Estimates, from a fitted model

Each compound, then its ML-estimated bandgap [electron volts]
Rb2PdI4: 1.34
Ga0.22In0.78As0.76Sb0.24: 0.36
WPb2IrO7: 1.08
NaYb0.6Co0.4F4: 4.10
Cs1.88Rb0.12PdI2Br4: 1.35
Tl3SbBr12: 1.78
LaS2.85Sb0.15: 2.32
Pr2C2S2O5 (space group I4/mmm): 3.95
ZnAg2GeTe4: 0.80
B0.01In0.99P: 1.34
TbKTe2: 2.23
Ti0.9Zr0.1TlS2: 0.99
Ag0.11Se0.89: 1.69
PtTl2S2: 0.89
BiI0.2Br0.8: 0.24
Li0.1Mg0.8C1.2Ga0.9N3: 4.44
HgNaSBr: 2.79
CuInBaS3: 2.24
K2Ga2S5: 2.99
Ga1.8Cu0.33Se2.67: 1.87
KB3SnO7 (space group Pna21): 4.66
In2Li2Se6Si0.75Sn0.25: 2.41
HgCu1.96I4Ag0.04 (space group I-42m): 1.92
Ba3Se3ClO8: 4.49
Gd0.17Sm0.83ScO3: 5.59
Hg0.03Zn0.97S: 3.36
Bi2Ba3S9Te (space group P-3c1): 1.51
Tb3O4Cl: 5.11
SnAg2Tl2S4: 1.89
Al0.89Ga0.11As0.559Sb0.441: 1.57
AuInSr2S5: 2.03
Cu3NbS3.3Se0.7: 2.43